* Sr₃Al₃Ge₂SbO₁₄ (space group P321), phosphorus substitutional on germanium (P(Ge)): ML-r2SCAN with HSE06 band edges (remark: further charges may be stable) transition level above valence band (+1/0) 4.8 eV
* CH₆N₈O₅ (space group P2₁/m), vacant hydrogen site (Va(H)): ML-r2SCAN+rVV10 with HSE06 band edges (remark: further charges may be stable) transition level above valence band (+1/0) 1.3 eV
* LaY₂GaO₆ (space group Cmc2₁), oxygen self-interstitial (Oᵢ): ML-r2SCAN with HSE06 band edges (remark: further charges may be stable) transition level above valence band (+1/0) 0.9 eV
* Li₂Pt(IO₃)₆ (space group P3), magnesium substitutional on lithium (Mg(Li)): ML-HSE06 (remark: further charges may be stable) transition level above valence band (+1/0) 2.3 eV
* ZnMoTeO6 (space group P21212), Mo vacancy: ML-r2SCAN+rVV10 with HSE06 band edges (remark: further charges may be stable) transition level above valence band (+1/0) 1.3 eV
* NaSiO(OH)₃ (space group P2₁3), vacant oxygen site (Va(O)): ML-HSE06 (remark: further charges may be stable) transition level above valence band (+1/0) 3.0 eV
* platinum diselenide (space group R-3m), fluorine substitutional on selenium (F(Se)): ML-r2SCAN+rVV10 with HSE06 band edges (remark: further charges may be stable) transition level above valence band (+1/0) 0.5 eV
* LiInGe₂O₆ (space group Pbca), chlorine substitutional on oxygen (Cl(O)): ML-DD-RSH-CAM (remark: further charges may be stable) transition level above valence band (+1/0) 6.0 eV
* HfO2 (space group Pa-3), O vacancy: ML-r2SCAN+rVV10 with HSE06 band edges (remark: further charges may be stable) transition level above valence band (+1/0) 4.0 eV
* α-magnesium sulphate, oxygen self-interstitial (Oᵢ): ML-DD-RSH-CAM (remark: further charges may be stable) transition level above valence band (+1/0) 3.0 eV
* AlN (space group P63mc), P on N's site: ML-r2SCAN with HSE06 band edges (remark: further charges may be stable) transition level above valence band (+1/0) 1.0 eV
* platinum(IV) sulfide (space group P-3m1), hydrogen interstitial (Hᵢ): ML-r2SCAN+rVV10 with HSE06 band edges (remark: further charges may be stable) transition level above valence band (+1/0) 0.9 eV
* La₂Si₃Sn₃As₁₀ (space group P2₁), lanthanum self-interstitial (Laᵢ): ML-HSE06 (remark: further charges may be stable) transition level above valence band (+1/0) 0.7 eV
* ordered In₀.₇₅Al₀.₂₅N (space group Cm), hydrogen interstitial (Hᵢ): ML-DD-RSH-CAM (remark: further charges may be stable) transition level above valence band (+1/0) 1.5 eV
* strontium orthogermanate (space group P2₁/c), vacant germanium site (Va(Ge)): ML-HSE06 (remark: further charges may be stable) transition level above valence band (+1/0) 2.2 eV
* Mg₇GeN₆ (space group Pbcn), vacant nitrogen site (Va(N)): ML-DD-RSH-CAM (remark: further charges may be stable) transition level above valence band (+1/0) 3.5 eV
* La₄Hf₃O₁₂ (space group P1), iridium substitutional on hafnium (Ir(Hf)): ML-HSE06 (remark: further charges may be stable) transition level above valence band (+1/0) 1.7 eV
* ordered W₀.₅Mo₀.₅S₂ (space group P-6m2), iron substitutional on molybdenum (Fe(Mo)): ML-r2SCAN+rVV10 with HSE06 band edges (remark: further charges may be stable) transition level above valence band (+1/0) 0.2 eV
* ScRhF₆ (space group R-3), oxygen substitutional on fluorine (O(F)): ML-r2SCAN with HSE06 band edges (remark: further charges may be stable) transition level above valence band (+1/0) 1.0 eV
* Na₃La₂US₆ (space group C2/m), sulfur self-interstitial (Sᵢ): ML-r2SCAN with HSE06 band edges (remark: further charges may be stable) transition level above valence band (+1/0) 0.3 eV
* Ti₃GeO₈ (space group C222), vanadium substitutional on titanium: ML-HSE06 (remark: further charges may be stable) transition level above valence band (+1/0) 1.9 eV
* lead(II) telluride (space group Fm-3m), iodine substitutional on tellurium (I(Te)): ML-DD-RSH-CAM (remark: further charges may be stable) transition level above valence band (+1/0) 1.0 eV
* NiO2 (space group P-3m1), F on O's site: ML-r2SCAN+rVV10 with HSE06 band edges (remark: further charges may be stable) transition level above valence band (+1/0) 1.3 eV
* strontium molybdate (space group P3₁), hydrogen interstitial (Hᵢ): ML-HSE06 (remark: further charges may be stable) transition level above valence band (+1/0) 4.1 eV